Surrogate-model predictions

PdCoO2(0001) on top of TiS2(0001); ML-predicted r2SCAN+rVV10 (remark: this method failed a lab check: work of separation); work of interfacial separation: 2.8 J m-2
Fd-3m LaRu2(111) on Cmc21 Si2N2O(110); ML-predicted r2SCAN+rVV10 (remark: this method failed a lab check: work of separation); work of interfacial separation: 2.7 J m-2
CuAu(101) coating on Li-terminated LiAlO2(101) (γ-LiAlO2 type); ML-predicted r2SCAN+rVV10 (remark: this method failed a lab check: a work of adhesion's change between two substrates); work of separation (WoS): 0.5 J m-2
Ge(110) on top of WSe2(0001); ML-predicted r2SCAN+rVV10; work of interfacial separation: 0.3 J m-2
PtSn(10-10) on top of Ho2O2Se(0001); ML-predicted r2SCAN+rVV10 (remark: this method failed a lab check: work of separation); work of interfacial separation: 0.6 J m-2
RuB2(110) on top of Bi2O2Se(112); ML-predicted r2SCAN+rVV10 (remark: this method failed a lab check: work of separation); work of interfacial separation: 1.2 J m-2
Os(0001) on top of Zr(10-11); ML-predicted r2SCAN+rVV10; work of interfacial separation: 5.2 J m-2
Zr(0001) coating on ZnF2(110) (rutile type); ML-predicted r2SCAN+rVV10 (remark: this method failed a lab check: a work of adhesion's change between two substrates); work of separation (WoS): 1.8 J m-2